Surrogate-model predictions for materials that may not exist:

Within ML-r²SCAN, a (1 1 0)-oriented surface of copper aluminum oxide (CuAl$_{2}$O$_{4}$) (space group Fd-3m, #227) is found to have an OH adsorption energy (r2SCAN) of -0.02 eV. Within ML-r2SCAN with HSE06 band edges, interstitial H in MoSn15Ge16Si32 (space group P-4) (remark: further charges may be stable) is found to have an E(−1/0) - E$_{VBM}$ of 0.64 eV. Within ML-HSE06 + SOC, In0.1875Al0.8125N/Mg0.125Zn0.875O on ZnO(0001) (remark: this method failed a lab check) is found to have a conduction band discontinuity ΔE$_{c}$ (positive if higher in Mg$_{0.125}$Zn$_{0.875}$O) of -0.56 eV. Within ML-PBEsol + SOC, intermetallic Ba$_{6}$RhBi$_{2}$ (space group P2$_{1}$/c, #14) is found to have a ρ(300 K) of 224 μΩ·cm. An oxygen substitutional on arsenic in ordered In$_{0.875}$Ga$_{0.125}$As (space group F-43m, #216) was studied in ML-r2SCAN+rVV10 with HSE06 band edges (remark: further charges may be stable), where its E(0/+1) - E$_{VBM}$ equals 0.41 eV. Within ML-r2SCAN and HSE06, zinc manganese oxide (Zn$_{4}$MnO$_{5}$) (space group Fmm2, #42) is found to have a static k value of 8.6. As$_{4}$CdGeTe$_{3}$ (space group P-1, #2) was studied in ML-r2SCAN+rVV10, where its modulus of rigidity equals 13.0 GPa. Within ML-r²SCAN, a (0001)-oriented surface of iron iridium hydride (Fe$_{2}$IrH$_{6}$) (space group R-3m, #166) is found to have a vacuum work function of 4.58 eV. Within ML-HSE06, NiS2O7 (space group P21/c) is found to have an ε$_{∞}$ of 2.59. AlP (100) on AgGaSe$_{2}$ (110) was studied in ML-r2SCAN+rVV10 (remark: this method failed a lab check), where its work of separation (WoS) equals 1.35 J/m2. BaCoF$_{2}$MnSe$_{2}$ (space group P-4m2, #115) was studied in ML-HSE06, where its predicted band gap equals 2.14 eV. Within ML-HSE06 + SOC, a Ge$_{0.5}$Si$_{0.5}$/Ga$_{0.25}$Al$_{0.75}$As heterostructure (substrate: Si$_{0.6875}$Ge$_{0.3125}$(001)) (remark: this method failed a lab check) is found to have a conduction band discontinuity ΔE$_{c}$ (positive if higher in Al$_{0.75}$Ga$_{0.25}$As) of 0.10 eV.